Task: estimate the ML-r²SCAN result for Y$_{6}$Ni$_{13}$Al$_{4}$ [Im$\bar{3}$m].
Answer: shear modulus 60 GPa

Q: What does ML-r²SCAN give for Ge$_{2}$Sb$_{2}$Te$_{3}$ [R$\bar{3}$m]?
A: The shear modulus is 15 GPa.

Task: estimate the ML-r²SCAN result for OCu$_{5}$ [P$\bar{3}$m1].
Answer: shear modulus 37 GPa

Q: What does ML-PBEsol give for Mg$_{9}$Ta$_{3}$Sn$_{3}$C$_{8}$Ge$_{3}$ [Pm]?
A: The shear modulus is 51 GPa.

Q: What does ML-r2SCAN+D4 give for titanium(IV) telluride [R$\bar{3}$m]?
A: The shear modulus is 14 GPa.

Q: What does ML-r²SCAN give for La$_{3}$Zr$_{3}$TaOs$_{2}$ [I4mm]?
A: The shear modulus is 28 GPa.

Q: What does ML-r²SCAN give for Na$_{3}$MgS [P4/nmm]?
A: The shear modulus is 10 GPa.

Task: estimate the ML-r²SCAN result for ZrRhP [Pnma].
Answer: shear modulus 111 GPa

Q: What does ML-r²SCAN give for La2Zn4B3Si [R3m]?
A: The shear modulus is 64 GPa.

Q: What does ML-r2SCAN+D4 give for NbSnN [P-3m1]?
A: The shear modulus is 53 GPa.

Task: estimate the ML-r²SCAN result for RbRhPd$_{5}$AlAs$_{2}$ [P3m1].
Answer: shear modulus 24 GPa

Task: estimate the ML-r2SCAN+U result for NiPd$_{3}$O$_{4}$ [Pnnm].
Answer: shear modulus 45 GPa